The numbers that follow are not calculations or measurements: all are machine-learned estimates of what the specified method would give. Some random noise has been added.

In estimated DFT-HSE06, the cumulative binding energy associated with a single Sn2V defect in α-germanium (remark: all defects neutral) is about 1.0 eV.
Estimated r2SCAN+rVV10 relaxed work of separation for NiSi (011) (MnP type) covered first with nitrogen at an areal density of 5.3 nm^-2 and then with Cu (111) (remark: this method has passed no lab check, and failed one on pairs that react): 2.57 J m⁻².
Note that the estimated DFT-HSE06 binding energy (positive if they attract) (between neutral defects) for calcium at the germanium position complexed with chromium at the silicon position in zinc-blende Si0.5Ge0.5 (ordered alloy phase) is 1.45 eV.
Density functional theory with estimated DFT-HSE06 puts the neutral-state binding energy for one boron atom adsorbed on the sheet in the first coordination shell of one zirconium atom in place of a host W atom in 1L WSe₂ at 2.1 eV.
Note on the Co_i-O_i associate in rutile titanium(IV) oxide (P4_2/mnm): binding energy (positive if they attract) (between neutral defects) with estimated DFT-HSE06 is 2.35 eV.
Checked the estimated DFT-HSE06 binding energy (positive = bound) for neutral defects for the (W(i) + Hf(Ge)) complex in zinc-blende SiGe (F-43m, cubic, modeled as an ordered alloy) and got 1.1 eV.
Density functional theory with estimated DFT-HSE06 puts the pair stabilization energy (energy saved by combining two neutral defects into a neutral complex) for a pair of adjacent defects in 1L WSe₂ comprising the V_Se defect and strontium at a site normally held by W at 1.4 eV.
